LaMn6Sn4Ge2 (Pmn21) was studied in ML-DFT-r2SCAN, where its predicted band gap equals 0.00 eV.
Within ML-DFT-r2SCAN, Tm2Ba2In (Cmcm) (remark: 4f levels left out) is found to have a predicted band gap of 0.00 eV.
Within ML-r²SCAN+rVV10, MnCo2GaN (P4/mmm) is found to have a predicted band gap of 0.00 eV.
Within ML-DFT-r2SCAN, Cu3O(BO3)F (P21/c) is found to have a predicted band gap of 0.98 eV.
Within ML-DFT-r2SCAN, WTi15N16 (Im-3m) is found to have a predicted band gap of 0.00 eV.
Within ML-r²SCAN+rVV10, CdH9C7SN2O3 (P4bm) is found to have a predicted band gap of 3.09 eV.
MgSc14Ga6Co2Pt (R-3m) was studied in ML-DFT-r2SCAN, where its predicted band gap equals 0.00 eV.
W8TcSi (P4/nmm) was studied in ML-DFT-r2SCAN, where its predicted band gap equals 0.00 eV.
Within ML-DFT-r2SCAN, Zn8Ti7RuN16 (P1) is found to have a predicted band gap of 0.72 eV.
Within ML-r²SCAN+rVV10, Nb3InBi (I4/mmm) is found to have a predicted band gap of 0.00 eV.
Ba2CoBiN6 (P-31c) was studied in ML-DFT-r2SCAN, where its predicted band gap equals 0.27 eV.
Hf3Si (I4/mmm) was studied in ML-DFT-r2SCAN, where its predicted band gap equals 0.00 eV.
Ba3V7As7O38 (P2/c) was studied in ML-r²SCAN+rVV10, where its predicted band gap equals 2.53 eV.
Hf4AlGe12Pd3Pt4 (Pm) was studied in ML-DFT-r2SCAN, where its predicted band gap equals 0.00 eV.
Within ML-DFT-r2SCAN, Mn5N (P2/m) is found to have a predicted band gap of 0.00 eV.
Within ML-DFT-r2SCAN, AgBeF3 (P212121) is found to have a predicted band gap of 2.73 eV.
Within ML-DFT-r2SCAN, CaLi2O2 (I41/amd) is found to have a predicted band gap of 4.78 eV.
Y10O10Te3SCl2 (R3m) was studied in ML-r²SCAN+rVV10, where its predicted band gap equals 1.06 eV.
Within ML-DFT-r2SCAN, Ba4Mn2In12NiSn2 (Pm) is found to have a predicted band gap of 0.00 eV.
Within ML-DFT-r2SCAN, V6Zn3GaPt19W3 (P3m1) is found to have a predicted band gap of 0.00 eV.
Within ML-r²SCANh, Sr8Mg8ZrO4(AsO4)7F8 (C2) is found to have a predicted band gap of 1.70 eV.
Within ML-r²SCAN+D4, Nd(NH2PO3)3·2H2O (P-1) (remark: 4f levels left out) is found to have a predicted band gap of 5.66 eV.
Within ML-r²SCAN+rVV10, Al23O7 (P3m1) is found to have a predicted band gap of 0.00 eV.
In2Ga5 (C2/m) was studied in ML-DFT-r2SCAN, where its predicted band gap equals 0.00 eV.
C6H5NO4S (P1) was studied in ML-r²SCAN+rVV10, where its predicted band gap equals 3.24 eV.
Ga4GeSe7 (Imm2) was studied in ML-r²SCAN+rVV10, where its predicted band gap equals 1.69 eV.
Na8Zr4TeSe7 (Pc) was studied in ML-r²SCAN+rVV10, where its predicted band gap equals 0.08 eV.
Zr3Ga2NiIr (Pmmm) was studied in ML-DFT-r2SCAN, where its predicted band gap equals 0.00 eV.
HfW2C3 (Immm) was studied in ML-r²SCAN+rVV10, where its predicted band gap equals 0.00 eV.
Mg4Sc2Al5 (P2/m) was studied in ML-DFT-r2SCAN, where its predicted band gap equals 0.00 eV.
Within ML-r²SCAN+rVV10, HfH2O (P-3m1) is found to have a predicted band gap of 0.33 eV.
MnPd7Cr8 (R3m) was studied in ML-DFT-r2SCAN, where its predicted band gap equals 0.00 eV.